The following values are all machine-learning estimates of the named functional's results, rather than calculations or measurements. Some random noise has been added.

The ML-estimated DFT-r2SCAN work of separation (relaxed, with the impurity staying on whichever surface gives the lower energy) for indium(101) in contact with B-terminated vanadium diboride (0001) (aluminium diboride type) across an interface containing Cl impurities at 5.8e14 cm⁻² (remark: not checked against measurements) is about 1.1 J/m².
Note that the ML-estimated DFT-r2SCAN relaxed separation work for rhenium(0001) deposited over F at a dose of 4.5e14 cm^-2 on tungsten trioxide (010) (monoclinic tungsten trioxide type) (remark: not checked against measurements) is 1.17 J/m².
Our ML-estimated DFT-r2SCAN estimate of the relaxed interfacial work of separation for the indium(101)/hafnium nitride (001) (rock salt type) interface after the addition of S at an areal density of 14.3 nm^-2 (remark: not checked against measurements) is 0.6 J/m².
Method: ML-estimated r2SCAN+rVV10; property: separation energy per unit area (after relaxation, impurity kept on the side that minimizes the energy); structure: the tungsten(110)/platinum silicide (111) (MnP type) boundary decorated with an amount of O equivalent to 0.17 ML (remark: this method has passed no lab check, and failed one on pairs that react); value: 3.3 J/m².
Our ML-estimated r2SCAN+rVV10 estimate of the relaxed work of separation (cost per unit area of detaching the film, with the impurity on the more favourable face) for gold(111) in contact with aluminum fluoride (01-12) (rhombohedral trifluoride type) across an interface containing S at an areal density of 8.3 nm^-2 (remark: this method failed a lab check: a work of adhesion's change between two substrates) is 0.3 J/m².
The ML-estimated r2SCAN+rVV10 data give the work of separation (relaxed, with the impurity staying on whichever surface gives the lower energy) for niobium pentoxide (111) (B-type pentoxide type) coated with molybdenum(110), with N at 4.0 atoms per nm² at the boundary (remark: this method failed a lab check: a work of adhesion's change between two substrates) as about 1.83 J/m².
When an overlayer of lead(111) on sodium chloride (001) (rock salt type) with 6.5 Mg atoms per square nanometre at the buried interface (remark: not checked against measurements) is treated with ML-estimated DFT-r2SCAN, the relaxed film-substrate work of separation is 0.0 J/m².
Note that the ML-estimated DFT-r2SCAN work of separation (relaxed, with the impurity staying on whichever surface gives the lower energy) for the interface between silver(001) and hafnium germanate (001) (scheelite type) containing Cl at an areal density of 13.6 nm^-2 (remark: not checked against measurements) is about 0.0 J/m².
Turning to an interface holding a sheet density of 3.3e14 S atoms per cm² between tungsten(110) and B-terminated dimolybdenum boride (001) (CuAl2 type) (remark: this method has passed no lab check, and failed one on pairs that react), the ML-estimated r2SCAN+rVV10 relaxed work of separation (impurity left on the energetically preferred surface) amounts to 2.1 J/m².
With exchange and correlation described by ML-estimated DFT-r2SCAN, the relaxed film-substrate work of separation for the lead(001)/dititanium nitride (111) (anti-rutile type) junction incorporating 10.4 atoms of F per square nanometre (remark: not checked against measurements) is about 0.31 J/m².
At the ML-estimated r2SCAN+rVV10 level, the film-substrate work of separation (including relaxation, with the impurity remaining on the surface where it is more stable) for the nickel(111)/gallium oxide (0001) (corundum structure) boundary decorated with 1.4e15 O atoms per square centimetre (remark: this method failed a lab check: a work of adhesion's change between two substrates) is about 1.1 J/m².
For titanium nitride (001) deposited over 1.2e15 atoms/cm² of Zr on tantalum nitride (110) (rock salt structure) (remark: this method has passed no lab check, and failed one on pairs that react), we find the ML-estimated r2SCAN+rVV10 film-substrate work of separation (including relaxation, with the impurity remaining on the surface where it is more stable) to be about 2.11 J/m².
Within the ML-estimated DFT-r2SCAN approximation, the relaxed work of separation (cost per unit area of detaching the film, with the impurity on the more favourable face) for PdCoO2(01-12) (delafossite type) coated with palladium(001), with S at 1 monolayer coverage at the boundary (remark: not checked against measurements) takes the value 0.81 J/m².
Turning to beryllium(0001)/B-terminated niobium diboride (0001) (aluminium diboride type) with B at 6.9 atoms per nm² between film and substrate (remark: not checked against measurements), the ML-estimated DFT-r2SCAN work of separation after relaxation amounts to 1.40 J/m².
What does ML-estimated DFT-r2SCAN give for the impurity-modified work of separation of zinc(0001)/B-terminated ditungsten boride (001) (CuAl2 type) with 1.1e15 atoms/cm² of F between film and substrate (remark: not checked against measurements)? 0.5 J/m².
